Estimates, from a fitted model

Columns: ML-estimated in-plane lattice constant [ångströms]; ML-estimated formation enthalpy [eV/atom]
hexagonal Cd0.23Rh0.77 (P63/mmc): 3.73 -0.03
tetragonal BaRbSF (P4/nmm): 4.50 -2.7
cubic V3La (Pm-3n): 6.25 0.10
cubic Nb2MnGe (Pm-3n): 5.67 -0.38
rhombohedral LaBF2 (R-3m): 4.44 -3.0
Ti4Ge5 (I4/m): 7.7 -0.61
Ta0.96Re0.04 (Im-3m): 4.34 -0.05
tetragonal KNiP (P4/nmm): 4.24 -0.51
trigonal Ba3Sb2TeO9 (P-3c1): 7.2 -2.3
trigonal YbCd2Bi2 (P-3m1): 4.73 -0.39
half-Heusler InLiSi: 6.31 -0.21
Ti2CF2 MXene: 3.42 -2.4
cubic HfPd1.98Ag0.02Pb (Fm-3m): 6.7 -0.65
tetragonal InRbTe2 (I4/mcm): 8.8 -0.8
tetragonal ZrSb2Pd (P4/nmm): 4.07 -0.76
La5Si3O13 (P63/m): 8.4 -3.7
hexagonal YSbAu (P63mc): 4.53 -0.9
tetragonal CeNi2B2O (I4/mmm): 4.25 -1.2
hexagonal Fe2PdN (P63/mmc): 3.20 -0.16
NbMnAlO6 (P42/mnm): 4.55 -2.7
cubic Nb3Pt7 (I-43m): 4.17 -0.62
cubic Cu0.5Zn0.5Cr2O4 (Fd-3m): 8.6 -2.1
cubic Sc0.98Ir2In1.02 (Fm-3m): 6.4 -0.71
rhombohedral SrCo12B6 (R-3m): 9.1 -0.27
rhombohedral Ni3Ca2Se2 (R-3m): 5.07 -1.0
cubic Li2MnCuC6O6 (Fm-3m): 7.9 -1.0
rhombohedral K1.38Na0.62MgC2O6 (R-3m): 5.77 -2.1
tetragonal Ho2Ni2Sb (P4/mbm): 7.0 -0.73
tetragonal Ce2Al9CoGe2 (P4/nmm): 5.22 -0.49
CeInRu4 (F-43m): 7.1 -0.20
cubic YMg3 (Fm-3m): 7.6 -0.15
hexagonal Ti2Ga0.1Al0.9N (P63/mmc): 2.99 -1.2